Estimates, from a fitted model

Columns: ML-estimated effective electron mass [m₀]; ML-estimated highest zone-centre phonon frequency [meV]
Zn2Si, 0.29, 32.6
MgGeSb2, 0.074, 34.5
BrPt, 0.61, 30.5
VAg7O6, 1.0, 86.9